# Values estimated by a neural network for possibly hypothetical materials

ML-DFT (r2SCAN) gives the (100) surface of MgNbIrO4 [Pnma] a VBM depth below vacuum of 3.34 eV. ML-DFT (r2SCAN) gives triclinic potassium hydrogen selenite(001) surface [P-1, no. 2] a VBM depth below vacuum of 6.13 eV. ML-DFT (r2SCAN) gives orthorhombic TiSc2 intermetallic [Pnma, no. 62] a shear modulus of elasticity of 37.2 GPa. ML-DFT (r2SCAN) predicts that the interface between W3Ca and amorphous Al2O3, interfacial oxygen 2 nm⁻² (remark: a learned potential made the glass; this method failed a lab check) has an effective metal work function of 3.32 eV. ML-DFT (r2SCAN) predicts that K6Al6Ge2P8Pt9 [P-6m2] has a bare plasma frequency ωpl of 3.54 eV. ML-DFT (r2SCAN) predicts that LiF2 [Pm-3n] has a shear modulus of elasticity of 21.1 GPa. ML-DFT (r2SCAN) predicts that a-Si–Sr–Y–O (14.8 at.% Si, 14.4 at.% Sr, 10.8 at.% Y and 60.1 at.% O) (remark: a learned potential made the glass) has a predicted band gap (tail states included) of 4.24 eV. ML-r²SCAN+rVV10 gives triclinic C8H14Br4OMo [P-1, no. 2] a shear modulus of elasticity of 5.5 GPa.